Estimated by a model fitted to DFT

Formula  Method  Remark  Work of separation [J/m²]
GaS(0001)/K$_2$SnCl$_6$(111) stack  surrogate r²SCAN+rVV10  -  0.23
FeNi(100)/Cr$_3$Si(100) stack  surrogate r²SCAN+rVV10  -  4.98
P213 RuGe(100) on R-3m GaGeTe(0001)  surrogate r²SCAN+rVV10  -  0.82
Nb(111)/ThO$_2$(111) stack  surrogate r²SCAN+rVV10  this method failed a lab check: work of separation  1.73
P-421m BaTe3(100) on P-3m1 La2O3(0001)  surrogate r²SCAN+rVV10  -  0.4
LaRh$_2$(100)/YbIn(110) stack  surrogate r²SCAN+rVV10  -  2.64
PdTe(10$\bar{1}$0)/SiO$_2$(100) (P4$_1$2$_1$2) stack  surrogate r²SCAN+rVV10  this method failed a lab check: work of separation  1.07
Fm-3m ZrC(100) on I4/mcm Nb5Ge3(110)  surrogate r²SCAN+rVV10  -  2.89
HfSiS(001)/TaIr$_3$(100) stack  surrogate r²SCAN+rVV10  -  2.3
BiTi$_8$O$_7$(010)/AgScSe$_2$(10$\bar{1}$2) stack  surrogate r²SCAN+rVV10  this method failed a lab check: work of separation  1.1
tetragonal MoO$_2$(100)/body-centered cubic W(110) stack  surrogate r²SCAN+rVV10  -  3.06
P6/mmm NbB2(0001) on Pnma Cr3C2(001)  surrogate r²SCAN+rVV10  -  5.2
Fm-3m Co2FeAl(111) on P41212 TeO2(110)  surrogate r²SCAN+rVV10  this method failed a lab check: work of separation  2.66
LaZn$_5$(10$\bar{1}$0)/TiAlN$_2$(001) [rock salt (100)] stack  surrogate r²SCAN+rVV10  -  1.81
NiAl(110)/Ti$_2$AlN(0001) stack  surrogate r²SCAN+rVV10  -  4.4
CuBS$_2$(101)/SnTe(100) stack  surrogate r²SCAN+rVV10  -  0.76